Values estimated by a neural network (not first-principles results)

Calculations on the (001) surface plane of orthorhombic magnesium lanthanum titanium nitride Mg₂LaTi₃N₆ in Pmmn with ML-r²SCAN yield an E_vac − EF of 2.43 eV.
With ML-r²SCAN, we obtain for SiRh on a ZrO₂ substrate (remark: a learned potential made the glass; this method failed a lab check) an effective gate work function φm,eff of 4.12 eV.